Predictions of a model fitted to DFT for known or invented materials (not simulated directly).

We ran ML-PBEsol on Ta2ZrBC3 (P4/mmm, #123) and found that its estimated band gap is 0.0 eV.
When a Sb atom occupying a Sn lattice site (SbSn) in Al4SnS4 (Pa-3, #205) is calculated with an ML model of the study of a defect (r²SCAN, against HSE06's band edges) (remark: further charges may be stable), the defect's formation energy in mid-gap, under the growth that favours it is 0.4 eV.
When a Se antisite on the Na site (SeNa) in Na2CaHfSe4 (P2/m, #10) (under the most favorable growth conditions for the defect) is calculated with ML-r²SCAN+rVV10 with HSE06 band edges (remark: further charges may be stable), the formation energy with Fermi level in mid gap is 1.2 eV.
We ran ML-r2SCAN on Zn2Ta2O7 (Fd-3m, #227) and found that its mean electron effective mass is 0.5 electron masses.
We ran ML-r²SCANh on Sr2ZnO3 (Cc, #9) (remark: without LO-TO splitting) and found that its highest zone-center phonon frequency is 567 cm⁻¹.
We ran ML-r²SCAN and r²SCAN+rVV10 on K4Y3SbSe8 (R-3m) and found that its static dielectric constant is 18.
When a dilute Mg solute in lanthanum metal (P6_3/mmc, #194) is calculated with ML-r2SCAN, the heat of solution from its element is -0.1 eV.
When a neutral vacant O site (VO) in Ac2ScGaO6 (P2_1/c, #14) (O-rich limit) is calculated with ML-r2SCAN, the formation energy is 6.1 eV.
When the tetragonal Nb5Si3 (100)/α-Li3N (10-10) interface is calculated with ML-r²SCAN+rVV10 (remark: this method failed a lab check), the work of separation is 2.0 J/m².
We ran ML-r²SCAN+rVV10 on Cu and Zn on each other's sites in Cu2ZnSiTe4 (I-42m, #121) (charge: 0) and found that its energy to exchange two nearby atoms is 0.1 eV.
We ran ML-r2SCAN on VPt3 on α-Ga2O3(0001) and found that its interface energy is 1.5 J/m².
We ran ML-r2SCAN on the (110) surface of MgSn2O5 (Cmcm, #63) and found that its ionization potential is 6.9 eV.